Estimates, from a fitted model

For each compound: ML-estimated bandgap [electron-volts]; ML-estimated melting point T_m [kelvin]
Cu(AsCl6)2 (P-1, triclinic): 2.3, 350
CdSb2Te4: 0.44, 820
ClH2NTm2: 2.9, 1500
Cs2ZrCl4Br2: 4.0, 990
Na1.85Ca1.15CdSb2: 0.9, 1100
NaB9PbO15: 4.3, 1100
Ti3W2O12: 3.0, 1600
TlBi(YS3)2: 1.5, 1400
bromine(I) chloride (P21/c, monoclinic): 2.5, 220
Cd0.7Zn0.3S (P63mc, hexagonal): 2.7, 1600
Sr1.8Ba0.2Dy2Se3O2: 2.8, 1800
Lu0.57La0.43VO4: 3.4, 1900
KFeTiO4: 2.3, 1500
GaCu(PTe3)2 (P2/c, monoclinic): 0.8, 760
Ba3Cs2Te4: 3.1, 1400
Al2HgO4: 3.6, 1600
Gd4Er3Rh3O15: 2.2, 2200
Tl2Hg2.96Cd0.04S4 (C2/c, monoclinic): 2.0, 790
Cs2NaScCl5.7Br0.3: 5.4, 1000
Zn7Ge3Se13: 2.1, 1300
AlAs0.6Sb0.4: 1.7, 1500
HgH4C2IN5: 3.0, 520
Cs2MgGe3S8: 3.2, 960
CrO6RbTe2 (Pnma, orthorhombic): 2.7, 1200